Surrogate-model predictions

[ML-predicted r2SCAN+rVV10] P63/mcm Nb5N6(0001) on Fm-3m BaF2(111) (remark: this method failed a lab check: work of separation): W_sep = 1.02 J/m2
[ML-predicted r2SCAN+rVV10] LuMg(110) covered by K(110): W_sep = 0.71 J/m2
[ML-predicted r2SCAN+rVV10] Fm-3m HfN(100) on R-3m RbHoSe2(10-14) (remark: this method failed a lab check: work of separation): W_sep = 1.01 J/m2
[ML-predicted r2SCAN+rVV10] TiSe(10-10) covered by PrMg(100): W_sep = 1.71 J/m2
[ML-predicted r2SCAN+rVV10] CuGaS2(110) covered by NdZn(100) (remark: this method failed a lab check: work of separation): W_sep = 2.08 J/m2
[ML-predicted r2SCAN+rVV10] Cu(111) on β-silicon nitride-type Si3N4(0001) (remark: this method failed its lab check): W_sep = 1.5 J/m2
[ML-predicted r2SCAN+rVV10] GaP(110) covered by Cu2SnS3(010): W_sep = 1.72 J/m2
[ML-predicted r2SCAN+rVV10] Im-3m Mo(111) on Fd-3m YIr2(100): W_sep = 4.38 J/m2
[ML-predicted r2SCAN+rVV10] MgB2(0001) covered by WC(10-11): W_sep = 5.23 J/m2
[ML-predicted r2SCAN+rVV10] P63/mmc Ru(10-10) on Im-3m Mo(110): W_sep = 5.78 J/m2
[ML-predicted r2SCAN+rVV10] RuAl(110) covered by Ta2B(001): W_sep = 5.01 J/m2
[ML-predicted r2SCAN+rVV10] P213 CoSi(111) on Fm-3m TaC(100): W_sep = 3.41 J/m2
[ML-predicted r2SCAN+rVV10] Cu3TaS4(110) covered by Ag(110) (remark: this method failed a lab check: work of separation): W_sep = 0.95 J/m2
[ML-predicted r2SCAN+rVV10] Na2Te(110) covered by YbHg(110) (remark: this method failed a lab check: work of separation): W_sep = 1.01 J/m2
[ML-predicted r2SCAN+rVV10] P-3m1 ZrTe2(0001) on F-43m NiMnSb(110): W_sep = 0.7 J/m2
[ML-predicted r2SCAN+rVV10] TaN(10-10) (P-62m) covered by CuSe2(010): W_sep = 2.65 J/m2
[ML-predicted r2SCAN+rVV10] P6/mmm AlB2(10-11) on Pm-3m CsPbF3(110) (remark: this method failed a lab check: work of separation): W_sep = 0.78 J/m2
[ML-predicted r2SCAN+rVV10] Fm-3m YP(100) on Pm-3m VIr3(100): W_sep = 3.22 J/m2
[ML-predicted r2SCAN+rVV10] Li2S(111) covered by ZrC(100) (remark: this method failed a lab check: work of separation): W_sep = 0.85 J/m2
[ML-predicted r2SCAN+rVV10] Pbcn W2C(010) on Pm-3m VRh3(111): W_sep = 5.22 J/m2
[ML-predicted r2SCAN+rVV10] K2HgO2(001) covered by ZrSi2(001) (remark: this method failed a lab check: work of separation): W_sep = 0.45 J/m2
[ML-predicted r2SCAN+rVV10] SrBiO3(011) covered by AlN(10-10): W_sep = 2.37 J/m2
[ML-predicted r2SCAN+rVV10] Cu(111) covered by NdMg2(100): W_sep = 2.3 J/m2
[ML-predicted r2SCAN+rVV10] Al(110) covered by Cu(111): W_sep = 2.67 J/m2
[ML-predicted r2SCAN+rVV10] Pd(111) covered by NdMg2(111): W_sep = 3.91 J/m2
[ML-predicted r2SCAN+rVV10] Pmmm KAuO2(010) on P-3m1 Ba3MgNb2O9(10-12): W_sep = 0.36 J/m2
[ML-predicted r2SCAN+rVV10] InVO4(010) covered by K2PdCl6(111): W_sep = 0.35 J/m2
[ML-predicted r2SCAN+rVV10] GaSe(0001) (P6_3/mmc) covered by NbGe2(10-10) (remark: this method failed a lab check: work of separation): W_sep = 0.7 J/m2
[ML-predicted r2SCAN+rVV10] Fdd2 Y3Ge5(001) on I4/mmm In(001): W_sep = 1.16 J/m2
[ML-predicted r2SCAN+rVV10] SrNbO3(100) covered by HoRh(110): W_sep = 2.46 J/m2
[ML-predicted r2SCAN+rVV10] WO3(001) covered by ZnGa2Se4(100): W_sep = 0.15 J/m2
[ML-predicted r2SCAN+rVV10] Sn(101) covered by IrSi(011): W_sep = 1.89 J/m2